## tetragonal Hf₃Cr₄Te₂Sb₂ (space group I4̄2m, No. 121)
ML-DFT (r2SCAN) results
bulk elastic modulus: 81 GPa

## tetragonal TlZnSe₂ (space group I4/mcm, No. 140)
ML-hybrid DFT (HSE06) results
predicted E_gap: 0.00 eV